Machine-learning estimates, not calculations

Sr₃Ti₂O₇(001) [I4/mmm]/KMgH₃(110) [Pm3̄m]
functional: ML-predicted r²SCAN+rVV10
ideal work of separation (W_sep): 0.5 J m⁻²

W₅Si₃(100) [I4/mcm]/SrSi₆N₈(100) [Imm2]
functional: ML-predicted r²SCAN+rVV10
remark: this method failed a lab check: work of separation
ideal work of separation (W_sep): 2.2 J m⁻²

Ti₂O(011̄1) [P3̄m1]/Ca₃WO₆(001) [P2₁/c]
functional: ML-predicted r²SCAN+rVV10
remark: this method failed a lab check: work of separation
ideal work of separation (W_sep): 2.4 J m⁻²

SnO₂(100) [P4₂/mnm]/AgScSe₂(101̄2) [P3̄m1]
functional: ML-predicted r²SCAN+rVV10
ideal work of separation (W_sep): 1 J m⁻²

SrSb₂O₆(101̄2) [P3̄1m]/SrTe(100) [Fm3̄m]
functional: ML-predicted r²SCAN+rVV10
ideal work of separation (W_sep): 0.8 J m⁻²

ScGe(010) [Cmcm]/PtSi(100) [Pnma]
functional: ML-predicted r²SCAN+rVV10
ideal work of separation (W_sep): 2.7 J m⁻²

P-62m Pd2Si(0001) on P6/mmm SrPd5(0001)
functional: ML-predicted r²SCAN+rVV10
ideal work of separation (W_sep): 3.8 J m⁻²

Fm-3m TiN(100) on F-43m AlP(110)
functional: ML-predicted r²SCAN+rVV10
remark: this method failed a lab check: work of separation
ideal work of separation (W_sep): 0.8 J m⁻²